- MgCu₂ deposited on diamond(111): ML-r2SCAN with HSE06 band edges (remark: this method failed a lab check) barrier height Φ_Bn 4.3 eV
- dysprosium oxide (110) (Ia3̄) with a Ta₃S₂(010) (Aem2) overlayer: ML-r2SCAN+rVV10 with HSE06 band edges (remark: this method failed a lab check; 4f levels left out) barrier height Φ_Bn 3.5 eV
- potassium fluoride (KF) (Amm2): ML-r²SCAN high-frequency dielectric constant ε_∞ (r2SCAN) 2.0
- Bi₇Cu₈P₁₆TeSe₄₈ (C2), (201̄)-oriented surface: ML-r²SCAN surface energy 0.2 J m-2
- Ba8CrZn2 (C2/m): ML-r2SCAN+rVV10 plasma energy 1.3 eV
- potassium cobalt thorium nitride (KCo₂ThN₂) (P4₂/mcm): ML-r²SCAN enthalpy of formation -0.6 eV per atom
- silver mercury gallium sulfide (AgHg₂GaS₄) (I4̄): ML-PBEsol G 16 GPa
- C₂₀H₂₄Br₄N₆Zn₂ (Ima2): ML-r2SCAN+rVV10 enthalpy of formation -0.2 eV per atom
- calcium manganese zirconium oxide (CaMn₄Zr₅O₁₅) (P1̄): ML-r2SCAN+U m_h* 13 m₀
- cesium sodium telluride (CsNaTe) (P4/nmm), F-on-Te substitution, Δμ at the growth limit of lowest defect ΔH_f: ML-r2SCAN+rVV10 with HSE06 band edges (remark: further charges may be stable) E_form (E_F at midgap) 0.6 eV
- Sc₆Zn₃B₄Te₁₂S₆ (C2/m), carriers: both: ML-HSE06 with spin-orbit coupling where it matters average electron effective mass 0.6 m₀
- Sr16HfPb7S32 (P1): ML-r²SCAN high-frequency dielectric constant ε_∞ (r2SCAN) 5.8